Formula; Symmetry; Functional; Estimated VBM–CBM gap [eV]
triclinic Mg2MoCO3F6; No. 1; ML-r2SCAN+U; 2.70